According to ML-HSE, hexagonal AsAu2BiSr2 (#187) has an estimated band gap Eg of 0.0 eV. At the ML-r2SCAN+rVV10 level, NbHfBON glass (26.8 at.% Nb, 5.7 at.% Hf, 3.2 at.% B, 26.4 at.% O and 37.9 at.% N) (remark: a learned potential made the glass) shows a dens. of 5.7 g/cc. According to ML-r2SCAN+rVV10 with HSE06 band edges, W(110)/Na2O(111) (antifluorite type) has an Ec − EF at the interface of 2.5 eV. According to ML-RPBE, a tetragonal AlNi2Pt(1 1 1) slab (#123) has an OH adsorption energy (RPBE) of -0.3 eV. According to an ML model of a learned potential, amorphous S85Y8Sc7 oxynitride with 24% N has a dens. of 3.2 g/cc. According to ML-r²SCAN, a tetragonal BSc5Te4(3 1 0) slab (#87) has an energy of adsorption of OH (r²SCAN meta-GGA) of -1.8 eV. At the ML-r²SCAN level, a cubic GaLa4Pd12(1 1 0) slab (#229) shows a work function Φ of 3.6 eV. According to ML-r2SCAN with HSE06's shift, Se-Ge-Sb glass (29 at.% Ge and 10 at.% Sb, balance Se) (remark: a learned potential made the glass; this method failed a lab check) has an estimated optical band gap (Tauc) of 1.4 eV.